Surrogate-model predictions

P63/mmc Nb2GaC(0001) on Pnma SrCaSi(001) by surrogate r²SCAN+rVV10 (remark: this method failed a lab check: work of separation) → work of separation 2.1 J/m²
Pnnm PtGe2(010)/Pm-3m KMnF3(111) interface by surrogate r²SCAN+rVV10 (remark: this method failed a lab check: work of separation) → work of separation 0.85 J/m²
Pm-3n V3Ge(100)/I4/mmm WSi2(001) interface by surrogate r²SCAN+rVV10 → work of separation 4.36 J/m²
P21/m Nb2Se3(10-1)/P63/mmc Os(10-10) interface by surrogate r²SCAN+rVV10 → work of separation 1.73 J/m²